At the ML-HSE06 hybrid DFT level, a S vacancy defect in cadmium zinc sulfide (Cd₄ZnS₅) in P6₃mc (remark: further charges may be stable) shows an acceptor ionization energy (0/-) of 2.52 eV. According to ML-r2SCAN meta-GGA, a (211)-oriented surface of Ru-Mn-Ga compound Ru₂MnGa in Fm3̄m has a WF of 4.36 eV. According to ML-r²SCAN+rVV10, C₁₂H₃₀N₂O₇ in R3 has a CBM effective mass of 3.1 m0. At the ML-r²SCAN+rVV10 level, Fd-3m LiZn(111) on P21/c BaO2H2(001) (remark: this method failed a lab check) shows a work of interfacial separation of 0.87 J m⁻². At the ML-r2SCAN meta-GGA level, the Ti-Nb-Mo-Au compound TiNbMoAu in P4mm shows a Drude plasma energy ħΩ_p of 4.25 eV. At the ML-r²SCAN, from the Fermi surface level, magnesium gallium silicide (Mg₂GaSi₃) in P6̄m2 shows a mean intraband plasma frequency of 6.11 eV. According to ML-r²SCAN+rVV10, a (001)-oriented surface of Sr₂Zn₂Ga₅Ir₃Pd₆ in P4/nmm has a WF of 2.29 eV. According to ML-r²SCAN and r²SCAN+rVV10, CsRb2H12C3N9 in P21/c has an ε_inf of 2.58. According to ML-r²SCAN+rVV10, KLaO₂(0001) [R3̄m] on top of GeSb₂Te₄(0001) [R3̄m] (remark: this method failed a lab check) has a work of interfacial separation of 0.25 J m⁻². At the ML-r2SCAN meta-GGA level, the Rh-La-Y compound RhLa₄Y in P4/mmm shows a bulk modulus B0 of 34.6 GPa. According to ML-r²SCAN+rVV10, KAl(CN₂)₂ in P2/m has a direction-averaged phonon thermal conductivity of the isotopically pure crystal at 300 K from the Boltzmann transport equation with r2SCAN of 7.4 W/m·K. At the ML-r2SCAN meta-GGA level, gold aluminum oxide (AuAlO₂) in R3̄m shows a bulk modulus B0 of 197 GPa. At the ML-r2SCAN meta-GGA level, Zn₂CuH₄O₅ in P3̄m1 shows an ε_inf of 3.49. According to ML-r²SCAN+rVV10, a (110)-oriented surface of NaSnGeCl₅ in C2/c has a specific surface energy of 0.16 J m⁻². According to ML-r2SCAN meta-GGA, the Ca-Ir-In compound CaIrIn₆ in P4/mmm has a predicted band gap Eg of 0.00 eV. According to ML-r2SCAN meta-GGA, Mg₃BN₃ in P6₃/m has a CBM effective mass of 0.33 m0.